Machine-learning estimates, not calculations

orthorhombic Si2N2O, vacancy of Si next to interstitial Cl
functional: surrogate HSE06
remark: shallow levels aren't counted
transition level above valence band (+2/+1): 0.04 eV